README: all listed values are machine-learned estimates of what the stated method would give and should not be cited as calculations or measurements. Some random noise has been added.

ML-predicted r2SCAN+rVV10 | an overlayer of Nb(110) on V₂C(111) with an amount of N equivalent to 1/2 ML at the buried interface (remark: this method has passed no lab check, and failed one on pairs that react) | work of separation (relaxed, with the impurity staying on whichever surface gives the lower energy) | 4.3 J/m²
With the ML-predicted HSE06 hybrid DFT functional, the E_b (> 0 is attractive) for neutral pair from neutral constituents for a Sb–Hf defect pair (Sb_Si–Hf_Si) in zirconium silicate (I41/amd) works out to about 0.2 eV.
Applied to Ta on Ge's site next to interstitial Cl in diamond-cubic Ge (Fd-3m), ML-predicted HSE06 hybrid DFT gives the association energy (neutral pair from neutral constituents, > 0 is attractive) as 1.62 eV.
For substitutional Be in the interfacial region of a-CaO/Si(001) (remark: an idealized interface; a learned potential made the glass), ML-predicted r2SCAN meta-GGA gives the segregation energy (best interface site versus semiconductor bulk, negative values favour pile-up) as -1.0 eV.
The entry for one Ti atom in an interstitial position at the Ge(001) face beneath a layer of LaSi (remark: an idealized interface) records the ML-predicted r2SCAN meta-GGA interfacial segregation energy (energy at the preferred interface site, taking the semiconductor interior as zero) as -3.16 eV.
